Output of a DFT surrogate for possibly hypothetical materials (not simulated directly)

LiPtSb [P6$_3$/mmc]
functional: ML-r2SCAN
ε″ (interband, 1.25 eV): 18.8

SrGd$_2$ZnO$_5$ [Pnma]
functional: ML-r2SCAN
energy separation to the next conduction band: 0.15 eV

CsAg$_2$I$_3$ [Cmcm]
functional: ML-r2SCAN+rVV10
estimated band gap with SOC: 2.49 eV

In$_2$ThO$_4$ [P4/mmm]
functional: ML-r2SCAN
normal-incidence reflectance below the band gap: 0.142